Rough figures, taken from calculations and perturbed at random

Pt in Fm-3m, Si migration by the vacancy mechanism, fcc, on Pt's site, paired with a vacancy of Pt; approximate r2SCAN (remark: The final single points moved r2SCAN's barrier by -0.10 eV, so it depends on the k-points, or on which electronic state a run finds); 3D migration barrier: 0.3 eV